A fitted model's guesses (not first-principles results).

| compound | symmetry | theory | formation energy from the elements [eV atom⁻¹] |
|---|---|---|---|
| YAg3 | Pm-3m, cubic | ML-r2SCAN meta-GGA | -0.20 |